A fitted model's guesses for real and hypothetical materials:

With ML-r2SCAN, we obtain for tetragonal H7 Mg2 Rb3 (space group No. 139) an electron effective mass m* of 0.6 m_e.

Calculations on cubic Ag1 Cs2 F6 Ir1 (space group No. 225) with ML-r2SCAN yield an electron effective mass m* of 0.6 m_e.

Calculations on monoclinic Mg4 Mn1 O5 (space group No. 13) with ML-r2SCAN+U yield an electron effective mass m* of 0.4 m_e.

With ML-r2SCAN, we obtain for Ta3Be6In2GaN12 (space group Pmn21) an electron effective mass m* of 1.0 m_e.

With ML-r2SCAN+rVV10, we obtain for triclinic H15 N1 O1 Sb23 (space group No. 2) an electron effective mass m* of 0.7 m_e.

Calculations on orthorhombic Ba1 Ca3 La8 S16 (space group No. 62) with ML-r2SCAN+rVV10 yield an electron effective mass m* of 0.7 m_e.

With ML-r2SCAN+rVV10, we obtain for triclinic C24H24FeN6O2Te2 (space group No. 2) an electron effective mass m* of 5 m_e.

Calculations on orthorhombic S2 Sr1 Zn1 (space group No. 62) with ML-r2SCAN+rVV10 yield an electron effective mass m* of 0.4 m_e.

Calculations on orthorhombic As2 Cs1 H1 O8 Zn2 (space group No. 64) with ML-r2SCAN yield an electron effective mass m* of 0.5 m_e.

Calculations on triclinic C12H9N3O2S (space group No. 2) with ML-r2SCAN+rVV10 yield an electron effective mass m* of 7 m_e.

Calculations on tetragonal As1 Li2 O4 Rb1 (space group No. 121) with ML-r2SCAN yield an electron effective mass m* of 0.5 m_e.

With ML-r2SCAN+rVV10, we obtain for monoclinic K3 Np2 Se6 U1 (space group No. 12) an electron effective mass m* of 0.4 m_e.

Calculations on monoclinic Ag1 Cd2 Rh1 S4 (space group No. 4) with ML-r2SCAN+rVV10 yield an electron effective mass m* of 0.7 m_e.

Calculations on rhombohedral Bi16 La1 O48 Sc15 (space group No. 146) with ML-r2SCAN+U yield an electron effective mass m* of 1.0 m_e.

With ML-r2SCAN+U+rVV10, we obtain for monoclinic Cl6 Co1 Hf1 (space group No. 15) an electron effective mass m* of 19 m_e.

Calculations on orthorhombic O1 Pb2 S1 (space group No. 63) with ML-r2SCAN, over all directions yield an electron effective mass m* of 0.3 m_e.

Calculations on triclinic Cu1 H13 N3 Pb14 S1 Te1 (space group No. 2) with ML-r2SCAN+rVV10 yield an electron effective mass m* of 0.4 m_e.

With ML-r2SCAN, we obtain for orthorhombic C3 Er2 Na2 O12 Si1 (space group No. 26) an electron effective mass m* of 0.8 m_e.

With ML-r2SCAN, we obtain for orthorhombic Ba2 O7 Sr1 Ti2 (space group No. 38) an electron effective mass m* of 0.9 m_e.

With ML-r2SCAN, we obtain for SrRuGeO5 (space group C2/c) an electron effective mass m* of 1.4 m_e.

With ML-r2SCAN+U+rVV10, we obtain for SrMn2Br6 (space group P-31m) an electron effective mass m* of 3 m_e.

Calculations on La3SbS6 (space group Cmc21) with ML-r2SCAN yield an electron effective mass m* of 1.4 m_e.

With ML-r2SCAN+U, we obtain for hexagonal B2 Cu3 O6 (space group No. 189) an electron effective mass m* of 8 m_e.

Calculations on monoclinic LiVC2O4F2·2H2O (space group No. 14) with ML-r2SCAN+rVV10 yield an electron effective mass m* of 18 m_e.

With ML-r2SCAN+rVV10, we obtain for C16H16N6O8 (space group C2) an electron effective mass m* of 8 m_e.

Calculations on monoclinic O12 Te3 Y2 (space group No. 15) with ML-r2SCAN yield an electron effective mass m* of 0.6 m_e.

With ML-r2SCAN+rVV10, we obtain for KNaBeTe2 (space group I-4m2) an electron effective mass m* of 0.4 m_e.

With ML-r2SCAN, we obtain for rhombohedral Ba3 O6 S1 (space group No. 148) an electron effective mass m* of 0.7 m_e.

With ML-r2SCAN+rVV10, we obtain for tetragonal Au1 Ba1 Sb1 Se12 Sn3 (space group No. 121) an electron effective mass m* of 0.9 m_e.

Calculations on orthorhombic Al1 Li5 Te4 (space group No. 59) with ML-r2SCAN yield an electron effective mass m* of 0.6 m_e.

With ML-r2SCAN+rVV10, we obtain for triclinic Ba1 Mo2 O11 Se2 (space group No. 2) an electron effective mass m* of 7 m_e.

Calculations on monoclinic As1 In2 O12 W2 Y1 (space group No. 14) with ML-HSE06 with spin-orbit coupling where it matters, over all directions yield an electron effective mass m* of 2.7 m_e.